These calculated values have been blurred a little, so none is exact

We ran approximate HSE06 on the La_Hf–C_O center in m-HfO2 (remark: the host may rearrange around C_O–La_Hf(+5); C_O–La_Hf(+5) may not be converged; the host may rearrange around C_O(+6); C_O(+6) may not be converged) and found that its pairing energy (C_O^{+6} + La_Hf^{-1} -> (C_O-La_Hf)^{+5}, energy cost of separating the pair) is 2.04 eV.